According to ML-r²SCAN with HSE06 band edges, a film of NbS on Si(001) (remark: this method failed a lab check) has an electron injection barrier of 0.25 eV. According to ML-r²SCAN with HSE06 band edges, NbRh3 on Si(110), with segregated C (remark: this method failed a lab check) has an electron injection barrier of 0.68 eV. According to ML-r²SCAN with HSE06 band edges, a film of Hf$_2$Ni on InP(001) (remark: this method failed a lab check) has an electron injection barrier of 0.31 eV. At the ML-r²SCAN with HSE06 band edges level, a film of YC$_2$ on InGaP$_2$(001) (remark: this method failed a lab check) shows an electron injection barrier of 0.62 eV. At the ML-r²SCAN with HSE06 band edges level, a film of NbCo$_2$Ga on Ge(111) (remark: this method failed a lab check) shows an electron injection barrier of 0.53 eV. According to ML-r²SCAN with HSE06 band edges, a film of Co on AlN(10$\bar{1}$0) (remark: this method failed a lab check) has an electron injection barrier of 3.01 eV. According to ML-r²SCAN with HSE06 band edges, Zr3In on GaN(000-1) (remark: this method failed a lab check) has an electron injection barrier of 0.14 eV. According to ML-r²SCAN with HSE06 band edges, a film of ZrRuSi on F-terminated diamond(110) (remark: this method failed a lab check) has an electron injection barrier of 0.88 eV. According to ML-r²SCAN with HSE06 band edges, a film of ErPt$_3$ on SiGe(001) (remark: this method failed a lab check; 4f levels left out) has an electron injection barrier of 0.73 eV. At the ML-r²SCAN with HSE06 band edges level, Ti3Sb on Si(001), with segregated Ba (remark: this method failed a lab check) shows an electron injection barrier of 0.19 eV. According to ML-r²SCAN with HSE06 band edges, a film of TaN on Ge(001) (remark: this method failed a lab check) has an electron injection barrier of 0.71 eV. According to ML-r²SCAN with HSE06 band edges, a film of NbGe$_2$ on BP(001) (remark: this method failed a lab check) has an electron injection barrier of 1.14 eV.